Estimates, from a fitted model

# ML-estimated band-gap energy [eV]; ML-estimated hardness H [HV]; ML-estimated highest phonon frequency [cm^-1]
CsSnPO₅ is 4.66 530 1142
CsCeAgO₃ is 2.57 409 589
SrK₂Ta₂Se₃S₁₀ is 1.99 171 470
CeZn₅In₃Te₁₀Se is 1.40 188 218
RbHo(MoO₄)₂ is 3.75 360 950
LiH₃S₀.₆Mo₁.₄O₆ [P2₁/c] is 3.38 213 2250
Sn₂SeO is 0.87 138 436
Ba3Ti2S5Br4 is 1.58 142 417
Rb₂Cd₅P₄ is 1.12 220 258
NaIn2CuSe4 is 1.31 159 232
Mg₀.₆₉Be₀.₃₁Ga₂O₄ is 5.33 1369 816
GaNb₃.₆₈Sb₀.₃₂S₈ is 0.23 574 463
Pr₁.₃Nd₀.₇O₃ is 4.14 652 510
YF4 is 5.47 272 544
HoB₂BrO₄ is 5.60 562 1485
MnGeAs₂ is 0.85 394 270
Cd₀.₉₇In₀.₀₃O is 2.60 383 346
Sr₄.₆Ba₀.₄Si₃ is 0.85 260 270
CoSbSe₃ is 0.82 210 271
Cd0.01Ga0.99P0.99Se0.01 is 2.28 883 374
Cl₂FeOsO₆ is 1.98 305 1015
TiSO is 1.18 420 601
NaIn₀.₆Ho₀.₄S₂ is 3.00 186 298
CsGeI₂.₄Br₀.₆ is 1.78 71 166
Li0.14Ag0.86GaSe2 is 1.87 221 325
Co₀.₉₉Ba₀.₀₁Te₉ is 0.62 113 193
ZrVN₃ is 1.49 1104 836
BaCe₀.₉La₀.₁CuO₃ is 2.45 579 627
Te₂C₇N₂F₅ is 2.61 177 1960
NaTe3Os is 0.28 174 222
Ba₇Ta₄O₁₉ is 4.64 477 849
EuTlO₂ is 2.37 370 447